Machine-learning estimates, not calculations

4H-SiC (P63mc), B on C's site next to interstitial Mn | ML-predicted HSE06 hybrid DFT (remark: shallow levels aren't counted) | ε(+/0) − Ev 1.82 eV
monoclinic hafnium oxide (P21/c), phosphorus atom occupying an oxygen lattice site complexed with an arsenic atom occupying a hafnium lattice site | ML-estimated HSE06 hybrid DFT | pair binding energy for As_Hf⁻ + P_O⁻ -> (As_Hf–P_O)²⁻ (positive means attraction) 0.95 eV